Calculated results with some random noise added

According to approximate HSE06, Ga in place of one Al atom next to substitutional N on the O sublattice in θ-Al2O3 has a +3/+1 thermodynamic level (from VBM) of -0.45 eV. At the approximate HSE06 level, Zr on Al's site in wurtzite AlN (P63mc) shows a transition level above valence band (+1/0) of 4.79 eV.